ML estimates for materials that may not exist (not first-principles results):

With ML-r²SCAN, we obtain for the Sb impurity in Cu at T = 700 K a Gibbs free energy of grain boundary segregation of -0.72 eV. With ML-r²SCAN, we obtain for the Be impurity in Ir at T = 700 K a Gibbs free energy of grain boundary segregation of -0.67 eV. Calculations on Be-doped hcp-Co at 600 K with ML-r²SCAN yield a Gibbs free energy of grain boundary segregation of -0.28 eV. With ML-r²SCAN, we obtain for the P impurity in Cu at T = 900 K a Gibbs free energy of grain boundary segregation of -0.83 eV. With ML-r²SCAN, we obtain for the Na impurity in Mo at T = 800 K a Gibbs free energy of grain boundary segregation of -1.12 eV. Calculations on the Na impurity in Al at T = 700 K with ML-r²SCAN yield a Gibbs free energy of grain boundary segregation of -0.77 eV. With ML-r²SCAN, we obtain for the S impurity in Ru at T = 500 K a Gibbs free energy of grain boundary segregation of -1.69 eV. With ML-r²SCAN, we obtain for the Te impurity in Cu at T = 750 K a Gibbs free energy of grain boundary segregation of -0.92 eV. With ML-r²SCAN, we obtain for the S impurity in Al at T = 450 K a Gibbs free energy of grain boundary segregation of -1.09 eV. With ML-r²SCAN, we obtain for Fe-doped hcp-Co at 500 K a Gibbs free energy of grain boundary segregation of -0.13 eV. Calculations on Sn in Co at 600 K with ML-r²SCAN yield a Gibbs free energy of grain boundary segregation of -0.65 eV. Calculations on the K impurity in Mo at T = 850 K with ML-r²SCAN yield a Gibbs free energy of grain boundary segregation of -2.24 eV.